Machine-learning estimates, not calculations

estimated HSE predicts that silicon-vacancy-assisted migration of silicon-site cadmium in SiC (F-43m, no. 216) (3C, charge state +1) has a migration barrier of 5.28 eV.

ML-r²SCAN predicts that platinum interstitial migration in ZrO2 (P42/nmc, no. 137) (tetragonal, charge state 0) has a migration barrier of 1.5 eV.

ML-estimated r²SCAN predicts that magnesium-vacancy-assisted migration of magnesium-site tin in MgO (Fm-3m, no. 225) (rock-salt, charge state -2) has a migration barrier of 2.48 eV.

surrogate HSE gives molybdenum interstitial migration in Sc2O3 (Ia-3, no. 206) (bixbyite, charge state +1) a migration barrier of 1.96 eV.

surrogate r²SCAN predicts that Ba migration by the interstitial mechanism in SiO2 (P3221) (α-quartz, charge +2) has a migration barrier of 0.46 eV.

surrogate r²SCAN predicts that tantalum interstitial migration in Si2N2O (Cmc21, no. 36) (orthorhombic, charge state 0) has a migration barrier of 0.95 eV.

ML-estimated r²SCAN predicts that Hf migration by the interstitial mechanism in YOF (R-3m) (rhombohedral, charge +4) has a migration barrier of 2.34 eV.

surrogate r²SCAN gives antimony interstitial migration in ZrSiO4 (I41/amd, no. 141) (zircon-type, charge state +5) a migration barrier of 1.99 eV.

surrogate r²SCAN predicts that zinc-vacancy-assisted migration of zinc-site tungsten in ZnTe (F-43m, no. 216) (zinc-blende, charge state -1) has a migration barrier of 1.74 eV.

ML-predicted r²SCAN gives tungsten interstitial migration in HfO2 (P21/c, no. 14) (monoclinic, charge state +3) a migration barrier of 2.8 eV.

surrogate r²SCAN gives germanium interstitial migration in In2O3 (Ia-3, no. 206) (bixbyite, charge state 0) a migration barrier of 1.13 eV.

estimated r²SCAN predicts that carbon interstitial migration in Y3Al5O12 (Ia-3d, no. 230) (garnet, charge state -2) has a migration barrier of 1.33 eV.